Within ML-HSE06 hybrid DFT, amorphous Si86Al8Mg6 oxide (remark: a learned potential made the glass) is found to have a predicted bandgap with tail states of 6.0 eV.

Within ML-r²SCAN+rVV10, P63/mmc Cr2AlC(0001) on Fm-3m TiC(100) (remark: this method failed a lab check) is found to have an interface separation energy of 4.3 J/m2.

the RbN₃(001) [I4/mcm]/Si₃N₄(101̄0) [P31c] interface, coincidence cell 2 was studied in ML-r²SCAN+rVV10 with HSE06 band edges, where its Ev(film) - Ev(substrate) equals -0.3 eV.

Within ML-r²SCAN+rVV10, amorphous Sn12Ge9Sb7Te72 (remark: a learned potential made the glass) is found to have a formation energy of 0.0 eV/atom.

NbBaO₁₀ (space group I4/m) was studied in ML-r2SCAN meta-GGA, where its shear modulus equals 14 GPa.

Within an ML model of a dielectric-dependent hybrid+SOC, the BaZrO₃/Sr₀.₅Pb₀.₅Zr₀.₇₅Sn₀.₂₅O₃ heterojunction, coherently strained to (001)-oriented KNbO₃ (remark: this method failed a lab check) is found to have an Ec(second layer) - Ec(first layer) of 0.1 eV.

Within ML-r2SCAN meta-GGA, Sr3Sb on amorphous SiO2 (remark: a learned potential made the glass) is found to have an unrelaxed W_sep of 2.7 J/m2.

a-Si₂₇.₃Ge₄.₈Li₂.₄O₆₅.₅ was studied in ML-r²SCAN+rVV10 (remark: a learned potential made the glass), where its Young's modulus (Y) equals 64 GPa.

Within ML-r2SCAN meta-GGA, Zr₆Fe₆Sc (space group Immm) (remark: without LO-TO splitting) is found to have a maximum zone-center phonon frequency (no LO-TO splitting) of 273 cm^-1.

the LiZn(110) [Fd3̄m]/BP(110) [F4̄3m] interface was studied in ML-r²SCAN+rVV10 (remark: this method failed a lab check), where its interface separation energy equals 2.0 J/m2.

The (001) surface of Na3Sb3Te8As2Se4 (space group Pnma) was studied in ML-r2SCAN meta-GGA, where its surface energy per unit area equals 0.1 J/m2.

a-Ba₂₁Ti₁₉.₄O₅₉.₇ was studied in ML-r²SCAN with HSE06's shift (remark: a learned potential made the glass; this method failed a lab check), where its predicted E_Tauc equals 4.8 eV.

Within ML-r²SCAN+rVV10, the SrV₂O₆(100) [Pnma]/SiO₂(101̄1) [P3₂21] interface, coincidence cell 2 (remark: this method failed a lab check) is found to have an interface separation energy of 1.4 J/m2.

Within ML-r2SCAN meta-GGA, CuSc₄N₂As (space group P6̄m2) is found to have a predicted energy gap of 0.0 eV.

Within ML-r²SCAN+rVV10, a-HfPNaBaOx (Hf:P:Na:Ba = 60:17:13:10) (remark: a learned potential made the glass) is found to have a formation energy of -3.4 eV/atom.

Within ML-HSE06+SOC, InAs0.25P0.75/In0.875Ga0.125As0.875P0.125 on GaSb(001) (remark: this method failed a lab check) is found to have an Ec(second layer) - Ec(first layer) of -0.3 eV.

Mg₂La deposited on Si(001), with F segregated at the interface was studied in ML-r2SCAN meta-GGA, where its specific interface energy γi equals -1.3 J/m2.

Within ML-r2SCAN meta-GGA, Ga₃Hf (space group I4/mmm) is found to have an electrical resistivity at 300 K of 12 micro-ohm cm.

Antimony-site silicon in PtDySb (space group F4̄3m) was studied in ML-r²SCAN with HSE06 band edges (remark: further charges may be stable; 4f levels left out), where its (0/−1) acceptor level above the valence band equals 0.0 eV.

ZrSeS₂ (space group P2₁/m) (carriers: holes) was studied in ML-HSE06 with spin-orbit coupling where it matters, averaged at 300 K, over all directions, where its avg. mh* at the HSE06 level equals 0.6 m_e.

Within ML-r2SCAN meta-GGA, amorphous W83B9Ge8 (remark: a learned potential made the glass; the modulus is about 15% above a fully relaxed glass's) is found to have a Young's modulus (Y) of 222 GPa.

Within ML-r²SCAN+rVV10, C₁₀H₆Te₂ (space group P1̄) is found to have a CBM effective mass of 1.8 m_e.

Ga₇BaSiB₃ (space group Cmcm) was studied in ML-r2SCAN meta-GGA, where its bulk modulus B equals 84 GPa.

Within ML-GGA-PBEsol, RuFe₄V₅ (space group P4/mmm) is found to have an electrical resistivity at 300 K of 28 micro-ohm cm.